Predictions of a model fitted to DFT for known or invented materials (not simulated directly)

ML-r2SCAN meta-GGA gives SrIn3Ga7W3O25 (P-42m, no. 111) (absolute temperature 300 K) a monoisotopic lattice thermal conductivity of 3.3 W m-1 K-1.

ML-r2SCAN meta-GGA gives Ba2CaGe2C2 (P-1, no. 2) a resistivity ρ at 300 K of 57 μΩ·cm.